According to ML-r2SCAN+rVV10, the neutral point defect V_{Te} in Se2TeTl (P-1) (tellurium chemical potential at its upper limit) has a formation enthalpy of 0.7 eV.
At the ML-r2SCAN meta-GGA level, a neutral Ag vacancy in Ag2SiSe3 (Cmc21) (Ag-rich) shows a formation enthalpy of 0.5 eV.
At the ML-r2SCAN+rVV10 level, the neutral point defect V_{O} in FMo2NbO8 (P21/m) (oxygen chemical potential at its upper limit) shows a formation enthalpy of 3.2 eV.
At the ML-r2SCAN meta-GGA level, a neutral Nb vacancy in Sr6Mg7TaNbOs8 (R-3m) (Nb-rich) shows a formation enthalpy of 2.7 eV.
At the ML-r2SCAN meta-GGA level, the neutral point defect V_{O} in Na2O4Sr (I-42d) (oxygen chemical potential at its upper limit) shows a formation enthalpy of 0.5 eV.
At the ML-r2SCAN meta-GGA level, a neutral Pt vacancy in Li6Y2NiPt4 (C2/m) (Pt-rich) shows a formation enthalpy of 1.9 eV.
According to ML-r2SCAN meta-GGA, a neutral Au vacancy in HfMn6Au6 (P6/mmm) (Au-rich) has a formation enthalpy of 1.4 eV.
At the ML-r2SCAN meta-GGA level, the neutral point defect V_{O} in In2O8Rh3 (C2/m) (oxygen chemical potential at its upper limit) shows a formation enthalpy of 2.9 eV.
According to ML-r2SCAN meta-GGA, a neutral C vacancy in C12H12N6O4 (P-1) (C-rich) has a formation enthalpy of 0.3 eV.
According to ML-r2SCAN+U, the neutral point defect v_{Ca} in Ca4CrO12V3 (R-3) (calcium chemical potential at its upper limit) has a formation enthalpy of 6.0 eV.
According to ML-r2SCAN meta-GGA, the neutral point defect V_{Ra} in CaO4Ra3 (C2/m) (radium chemical potential at its upper limit) has a formation enthalpy of 5.8 eV.
At the ML-r2SCAN meta-GGA level, a neutral S vacancy in LiErS2 (R-3m) (S-rich) shows a formation enthalpy of 5.0 eV.
At the ML-r2SCAN meta-GGA level, the neutral point defect V_{Sr} in Ca2Pt3Si9Sr (C2/m) (strontium chemical potential at its upper limit) shows a formation enthalpy of 3.5 eV.
According to ML-r2SCAN meta-GGA, the neutral point defect V_{Zr} in As2MnZr6 (P-62m) (zirconium chemical potential at its upper limit) has a formation enthalpy of 2.4 eV.
At the ML-r2SCAN meta-GGA level, the neutral point defect V_{N} in C3N3Ta5 (C2/m) (nitrogen chemical potential at its upper limit) shows a formation enthalpy of 2.3 eV.
At the ML-r2SCAN meta-GGA level, the neutral point defect V_{Mg} in Ge2MgNi2 (I4/mmm) (magnesium chemical potential at its upper limit) shows a formation enthalpy of 1.6 eV.
According to ML-r2SCAN meta-GGA, a neutral Zn vacancy in ZnMn2Ge2 (I4/mmm) (Zn-rich) has a formation enthalpy of 0.7 eV.
According to ML-r2SCAN meta-GGA, the neutral point defect V_{Zn} in dipotassium tetrabromozincate (Pnma) (zinc chemical potential at its upper limit) has a formation enthalpy of 4.5 eV.
According to ML-r2SCAN meta-GGA, the neutral point defect V_{Y} in GeSiY (Pnma) (yttrium chemical potential at its upper limit) has a formation enthalpy of 3.6 eV.
At the ML-r2SCAN meta-GGA level, a neutral Ga vacancy in ZrGa2Al (I4/mmm) (Ga-rich) shows a formation enthalpy of 1.7 eV.
According to ML-r2SCAN meta-GGA, a neutral O vacancy in CaZrO3 (I4/mcm) (O-rich) has a formation enthalpy of 6.8 eV.
At the ML-r2SCAN meta-GGA level, the neutral point defect V_{Te} in RhSiTe (P-3m1) (tellurium chemical potential at its upper limit) shows a formation enthalpy of 2.4 eV.
At the ML-r2SCAN meta-GGA level, the neutral point defect V_{N} in Ga4Hf12N25Y7Zr11 (R3m) (nitrogen chemical potential at its upper limit) shows a formation enthalpy of 2.6 eV.
At the ML-r2SCAN meta-GGA level, the neutral point defect V_{Sc} in Sc5Y2Zr (Pbam) (scandium chemical potential at its upper limit) shows a formation enthalpy of 1.7 eV.